Machine-learning estimates, not calculations

When I4/mmm CaO2(001) on P3121 GaPO4(10-12) is calculated with ML-predicted r2SCAN+rVV10, the interface separation energy is 0.58 J m⁻².
We ran ML-predicted r2SCAN+rVV10 on bcc Ta(100) on a cubic FeRh(110) substrate and found that its interface separation energy is 4 J m⁻².
When trigonal Ag2F(01-11) on a B2 YAg(110) substrate is calculated with ML-predicted r2SCAN+rVV10, the interface separation energy is 3.11 J m⁻².
When hexagonal BN(0001) on an orthorhombic BaAu2P4(011) substrate is calculated with ML-predicted r2SCAN+rVV10, the interface separation energy is 0.33 J m⁻².
When Pm-3m CoGa(110) on F-43m VFeSb(110) is calculated with ML-predicted r2SCAN+rVV10 (remark: this method failed a lab check: work of separation), the interface separation energy is 3.8 J m⁻².
When hexagonal WSe2(0001) on an orthorhombic SrBi2Ta2O9(110) substrate is calculated with ML-predicted r2SCAN+rVV10, the interface separation energy is 0.33 J m⁻².
We ran ML-predicted r2SCAN+rVV10 on cubic ZrB12(100) on an orthorhombic AlGaN2(100) [wurtzite (11-20)] substrate (remark: this method failed a lab check: work of separation) and found that its interface separation energy is 3.45 J m⁻².
When tetragonal TiGa3(101) on an orthorhombic Ca2SiO4(100) substrate is calculated with ML-predicted r2SCAN+rVV10 (remark: this method failed a lab check: work of separation), the interface separation energy is 0.83 J m⁻².
We ran ML-predicted r2SCAN+rVV10 on tetragonal CuAl2(211) on a fcc Au(110) substrate and found that its interface separation energy is 2.82 J m⁻².
We ran ML-predicted r2SCAN+rVV10 on Fm-3m K2Te(111) on R-3 La4Ti3O12(0001) and found that its interface separation energy is 0.97 J m⁻².
When fcc Al(100) on an orthorhombic CaTiO3(010) substrate is calculated with ML-predicted r2SCAN+rVV10 (remark: this method failed a lab check: work of separation), the interface separation energy is 1.45 J m⁻².
We ran ML-predicted r2SCAN+rVV10 on cubic LaNi2(110) on a cubic Nb3Pt(110) substrate and found that its interface separation energy is 4.24 J m⁻².
When fcc Pb(111) on a β-BeO2H2(011) substrate is calculated with ML-predicted r2SCAN+rVV10 (remark: this method failed a lab check: work of separation), the interface separation energy is 0.3 J m⁻².
When P312 SrGeTeO6(11-20) on P63/mmc Na3Sb(0001) is calculated with ML-predicted r2SCAN+rVV10, the interface separation energy is 1.63 J m⁻².
When orthorhombic CrB(111) on a pyroxene-type BiGaO3(100) substrate is calculated with ML-predicted r2SCAN+rVV10 (remark: this method failed a lab check: work of separation), the interface separation energy is 1.72 J m⁻².
When CsCl-type TmTl(111) on a fluorite-type NiSi2(111) substrate is calculated with ML-predicted r2SCAN+rVV10, the interface separation energy is 2.38 J m⁻².
We ran ML-predicted r2SCAN+rVV10 on CsCl-type NdZn(100) on a hexagonal Sr(0001) substrate and found that its interface separation energy is 1.46 J m⁻².
We ran ML-predicted r2SCAN+rVV10 on perovskite NdRhO3(100) on a tetragonal SrTiN2(001) substrate and found that its interface separation energy is 1.57 J m⁻².
We ran ML-predicted r2SCAN+rVV10 on Pm-3m NdHg(100) on Pnma SrCO3(100) (remark: this method failed a lab check: work of separation) and found that its interface separation energy is 0.97 J m⁻².
We ran ML-predicted r2SCAN+rVV10 on P63/mcm Zr5Al3C(10-10) on Fd-3m LaPt2(100) and found that its interface separation energy is 3.2 J m⁻².
We ran ML-predicted r2SCAN+rVV10 on monoclinic LaVO4(001) on an orthorhombic RuSb2(010) substrate and found that its interface separation energy is 0.45 J m⁻².
We ran ML-predicted r2SCAN+rVV10 on tetragonal MoO2(100) on a D03 Fe3Al(100) substrate and found that its interface separation energy is 2.86 J m⁻².
When In(101) on NiSi2(111) (fluorite structure) is calculated with ML-predicted r2SCAN+rVV10 (remark: this method has passed no lab check, and failed one on pairs that react), the work of interfacial separation per unit area is 1.39 J m⁻².
We ran ML-predicted r2SCAN+rVV10 on hexagonal Y5Ge3(10-10) on a hexagonal Nb3Se4(10-10) substrate and found that its interface separation energy is 2.09 J m⁻².
We ran ML-predicted r2SCAN+rVV10 on δ-Ni2Si(101) on an orthorhombic NbB(010) substrate and found that its interface separation energy is 4.74 J m⁻².
When Os(0001) on TaN-ended TaN(10−11) (tungsten carbide structure) is calculated with ML-predicted r2SCAN+rVV10 (remark: this method has passed no lab check, and failed one on pairs that react), the work of interfacial separation per unit area is 4.06 J m⁻².
We ran ML-predicted r2SCAN+rVV10 on P63/mmc Hf3Al3C5(0001) on P63/mmc Ti(10-10) and found that its interface separation energy is 3.53 J m⁻².
We ran ML-predicted r2SCAN+rVV10 on A15 Nb3Te(111) on a hexagonal ZnS(0001)A substrate (remark: this method failed a lab check: work of separation) and found that its interface separation energy is 2.4 J m⁻².
When I4/mmm MoSi2(110) on F-43m GaAs(110) is calculated with ML-predicted r2SCAN+rVV10 (remark: this method failed a lab check: work of separation), the interface separation energy is 1.44 J m⁻².
When rock-salt NdTe(100) on a cubic ScSb(100) substrate is calculated with ML-predicted r2SCAN+rVV10, the interface separation energy is 0.84 J m⁻².
We ran ML-predicted r2SCAN+rVV10 on the WSi2(110)–Co(0001) interface (remark: this method has passed no lab check, and failed one on pairs that react) and found that its work of interfacial separation per unit area is 4.25 J m⁻².
We ran ML-predicted r2SCAN+rVV10 on Fd-3m LiZn(110) on Im-3m Ir3Ge7(110) and found that its interface separation energy is 2.44 J m⁻².